Estimated by a model fitted to DFT

CdTe (F-43m), Pt migration by the interstitial mechanism, zinc-blende, charge +1
functional: ML-predicted r2SCAN
rate-limiting migration barrier: 0.42 eV

rutile GeO2, Li on Ge's site next to Ti on Ge's site
functional: estimated HSE06
remark: shallow levels aren't counted
thermodynamic -1/-2 level above the valence band: 1.44 eV

polar orthorhombic HfO2, substitutional C on the O site immediately neighbouring an extra Be atom between lattice sites
functional: surrogate HSE06
fixed-charge binding energy for C_O(0) + Be_i(+2) → C_O–Be_i(+2): 1.09 eV

wurtzite GaN (P63mc), Ta_Ga-Zn_Ga pair
functional: ML-estimated HSE06
binding energy (Fermi level at mid-gap): 1.08 eV

anatase TiO2, complex of an extra, interstitial hydrogen atom and a potassium atom at an interstitial site
functional: surrogate HSE06
stabilization energy of the pair in H_i(+1) + K_i(+1) → H_i–K_i(+2): -0.04 eV

zinc-blende InP, complex of one Zr atom in place of a host In atom and substitutional Se on the P site at nearest-neighbour separation
functional: surrogate HSE06
energy lowering upon pairing, Se_P(+1) + Zr_In(+1) + 2 e⁻ → Se_P–Zr_In(0): -0.38 eV

α-quartz SiO2, nearest-neighbour pair of one Nb atom in place of a host Si atom and one Cu atom in an interstitial position
functional: ML-HSE06
remark: shallow levels aren't counted
ε(-1/-2) referenced to the valence band edge: 7.24 eV

zinc blende gallium arsenide, complex of a vanadium interstitial and O on the As site
functional: ML-estimated HSE06
binding energy of the complex (isolated defects minus complex) for E$_F$ at midgap: 0.68 eV

BN (F-43m), Fe at an interstitial site with one Mg atom in place of a host B atom as its nearest neighbour
functional: ML-estimated HSE06
remark: shallow levels aren't counted
ε(0/-1) − E_V: 4.93 eV

β-Ga2O3 (C2/m), Zn on Ga's site next to interstitial O
functional: estimated HSE06
remark: shallow levels aren't counted
position of the 0/-1 level above the VBM: 2.09 eV

zinc-blende AlAs, Li on Al's site next to Nb on Al's site
functional: estimated HSE06
remark: shallow levels aren't counted
0/-1 charge-state transition energy above the VBM: 1.12 eV

bulk 2H-MoS2, substitutional P on the S sublattice paired with Zn replacing a Mo atom
functional: estimated HSE06
remark: shallow levels aren't counted
transition level above valence band (0/-1): 0.2 eV

zinc-blende GaP, C_P-Sn_Ga pair
functional: ML-predicted HSE06
energy released by the reaction C_P(-1) + Sn_Ga(+1) → C_P–Sn_Ga(0): 0.59 eV

zinc-blende ZnSe, Cr interstitial beside Ta substituting for Zn
functional: ML-estimated HSE06
binding energy with the Fermi level at the conduction band's bottom: 0.59 eV

diamond cubic Si, vanadium at a substitutional site paired with interstitial vanadium
functional: ML-predicted HSE06
binding energy (positive if they attract) (vanadium_Si(0) + vanadium_i(+1) → vanadium_Si–vanadium_i(+1)): 1.21 eV

bixbyite In2O3 (Ia-3), B_In-Cu_In pair
functional: ML-predicted HSE06
energy lowering upon pairing, B_In(+1) + Cu_In(+1) → B_In–Cu_In(+2): 0.38 eV